Values estimated by a neural network for real and hypothetical materials.

Q: What does ML-DFT-HSE06 give for a-Al<sub>0.51</sub>Ta<sub>0.31</sub>Si<sub>0.14</sub>Sr<sub>0.04</sub>O<sub>1.86</sub> (remark: a learned potential made the glass)?
A: The predicted gap with tail states is 5.02 eV.